Zr15IrAl4 (space group P4/mmm)
functional: ML-r2SCAN meta-GGA
net magnetization: 0.03 T

Ag5S2Cl (space group I4/mcm)
functional: ML-r²SCAN+rVV10
stiffness matrix element C12: 44 GPa

Al3Au3Ba12Pt2 (space group Fm-3m)
functional: ML-r²SCAN+rVV10
wavelength at the reflectance minimum: 438 nm

Fe3SmY (space group P-3m1)
functional: ML-r2SCAN meta-GGA
remark: 4f moments left out
energetic preference for ferromagnetism over the lowest-lying alternative ordering: -6 meV per magnetic atom

Ca2Cu4Ge2La (space group C2/m)
functional: ML-r2SCAN meta-GGA
ε″ (interband, 5 eV): 6.6

rhombohedral GaF3 (10-14) covered by orthorhombic GdAlO3 (110)
functional: ML-r²SCAN+rVV10 with HSE06 band edges
remark: 4f levels left out
conduction band discontinuity ΔE_c (positive if higher in GdAlO3): 2.1 eV

Ag4LaMg (space group Cmmm)
functional: ML-r2SCAN meta-GGA
ε″ (interband, 1 eV): 30

TlBiSrS4 (space group P21/m)
functional: ML-r²SCAN + SOC
r2SCAN band gap with spin-orbit coupling: 1.1 eV

Bi-Zr-O glass (cation ratio Bi:Zr = 66:34)
functional: ML-r²SCAN with HSE06's shift
remark: a learned potential made the glass; this method failed a lab check
index of refraction (n) for 633 nm light: 2.32

CaAu3Al3 (space group P21/m)
functional: ML-r2SCAN meta-GGA
minimum principal-axis bare plasma energy ħω_p,min: 3.5 eV

CLiO7PTi (space group P2_1)
functional: ML-r²SCAN shifted to the HSE06 gap
direct absorption edge (α = 1 μm⁻¹): 4.8 eV

O4TiU (space group Pnnm)
functional: ML-r²SCAN and HSE06
frequency of the most intense IR-active phonon: 316 cm⁻¹